Machine-learning estimates, not calculations

TiAl (101)/CuTe (001) interface; surrogate r2SCAN+rVV10; work of separation: 1.3 J/m²
Cu$_{2}$O (111)/FeAs$_{2}$ (010) interface; surrogate r2SCAN+rVV10; work of separation: 1.6 J/m²
Sr (0001)/Ag$_{2}$SO$_{4}$ (001) interface; surrogate r2SCAN+rVV10 (remark: this method failed a lab check: work of separation); work of separation: 1.8 J/m²
FeCo (110)/TlBr (110) interface; surrogate r2SCAN+rVV10 (remark: this method failed a lab check: work of separation); work of separation: 1.1 J/m²
In (101)/TaN (10$\bar{1}$1) [P$\bar{6}$2m] interface; surrogate r2SCAN+rVV10; work of separation: 1.7 J/m²
GeSe (100)/InBr (010) interface; surrogate r2SCAN+rVV10; work of separation: 0.4 J/m²
Pnma LaLuO3(100) on Pnma LaScO3(100); surrogate r2SCAN+rVV10; work of separation: 2.8 J/m²
PtTe (0001)/YNi$_{2}$ (100) interface; surrogate r2SCAN+rVV10; work of separation: 2 J/m²
I-42m Zr3GeO8(001) on Cmmm CdUO4(010); surrogate r2SCAN+rVV10; work of separation: 0.9 J/m²
R-3m Ti5Al2C3(0001) on Pmc21 AlGaN2(010) [wurtzite (10-10)]; surrogate r2SCAN+rVV10 (remark: this method failed a lab check: work of separation); work of separation: 4 J/m²
Li (100)/HfGeO$_{4}$ (001) interface; surrogate r2SCAN+rVV10 (remark: this method failed a lab check: work of separation); work of separation: 2.5 J/m²
P63/mmc PdTe(10-10) on I4/mmm Pt2Si(100); surrogate r2SCAN+rVV10; work of separation: 1.5 J/m²
RuSb$_{2}$ (110)/YScO$_{3}$ (001) interface; surrogate r2SCAN+rVV10; work of separation: 0.8 J/m²
Ir$_{4}$Si$_{5}$ (10$\bar{1}$)/TiAl (101) interface; surrogate r2SCAN+rVV10; work of separation: 3.6 J/m²
Fm-3m Au(100) on P63/mmc CuS(0001); surrogate r2SCAN+rVV10; work of separation: 1.6 J/m²
HfTe$_{2}$ (0001)/BaAl$_{2}$O$_{4}$ (0001) interface; surrogate r2SCAN+rVV10 (remark: this method failed a lab check: work of separation); work of separation: 0.4 J/m²
P-3m1 ZrTe2(0001) on I41/amd TiO2(101); surrogate r2SCAN+rVV10 (remark: this method failed a lab check: work of separation); work of separation: 0.3 J/m²
Ni (111)/Cu$_{2}$O (110) interface; surrogate r2SCAN+rVV10 (remark: this method failed a lab check: work of separation); work of separation: 2.3 J/m²
GaSb (110)/Nb$_{2}$O$_{5}$ (100) interface; surrogate r2SCAN+rVV10; work of separation: 0.3 J/m²
I4/mcm Ta2B(101) on Cmcm Zr3AlN(001); surrogate r2SCAN+rVV10; work of separation: 3.7 J/m²
PtSi (101)/CaBr$_{2}$ (100) interface; surrogate r2SCAN+rVV10 (remark: this method failed a lab check: work of separation); work of separation: 0.5 J/m²
Fm-3m MgSe(100) on P63/mmc WSe2(0001); surrogate r2SCAN+rVV10; work of separation: 0.3 J/m²
Er (0001)/Mo$_{2}$N (001) interface; surrogate r2SCAN+rVV10; work of separation: 3.5 J/m²
P63/mmc Ti2GaN(0001) on Pnma NiGe(011); surrogate r2SCAN+rVV10; work of separation: 3.8 J/m²
P6/mmm AlB2(10-12) on Cmcm SnSe(111); surrogate r2SCAN+rVV10 (remark: this method failed a lab check: work of separation); work of separation: 1 J/m²
P63/mmc Nd(0001) on Fm-3m LuN(100); surrogate r2SCAN+rVV10 (remark: this method failed a lab check: work of separation); work of separation: 1.6 J/m²
MnPt (001)/CdF$_{2}$ (111) interface; surrogate r2SCAN+rVV10 (remark: this method failed a lab check: work of separation); work of separation: 1.3 J/m²
GaF$_{3}$ (10$\bar{1}$4)/AlSb (110) interface; surrogate r2SCAN+rVV10; work of separation: 1.1 J/m²
I4/mcm Ir3Si(001) on F-43m BN(110); surrogate r2SCAN+rVV10 (remark: this method failed a lab check: work of separation); work of separation: 2.2 J/m²
HoTl (110)/CuAlS$_{2}$ (110) interface; surrogate r2SCAN+rVV10 (remark: this method failed a lab check: work of separation); work of separation: 1.6 J/m²
P42/mnm IrO2(100) on P63mc BeO(10-10); surrogate r2SCAN+rVV10 (remark: this method failed a lab check: work of separation); work of separation: 2 J/m²
MgB$_{2}$ (10$\bar{1}$0)/Si$_{2}$N$_{2}$O (100) interface; surrogate r2SCAN+rVV10 (remark: this method failed a lab check: work of separation); work of separation: 2.7 J/m²